Neural-network predictions for materials that may not exist (not calculations):

Formula, Space group, System, Functional, Remark, Result
BaₓSr₁₋ₓZrO₃ (x = 0.5)/LaLuO₃ heterojunction (substrate: LaLu₀.₇₅Y₀.₂₅O₃(001)), -, -, an ML model of a dielectric-dependent hybrid + SOC, this method failed a lab check, CBM of LaLuO₃ relative to Ba₀.₅Sr₀.₅ZrO₃ 1.8 eV
AlSb/InₓAl₁₋ₓAs (x = 0.3125) heterojunction (substrate: InAs(110)), -, -, ML-HSE06 + SOC, this method failed a lab check, CBM of In₀.₃₁₂₅Al₀.₆₈₇₅As relative to AlSb -0.7 eV
Ru (ruthenium), P6₃/mmc, dilute solid solution of tin, ML-r2SCAN meta-GGA, -, heat of solution with respect to the pure elemental solute 0.8 eV
CaTi(PO4)2, C2/c, "(311) surface, from the bulk band edges", ML-r2SCAN meta-GGA, -, ionization potential (IP) 8.3 eV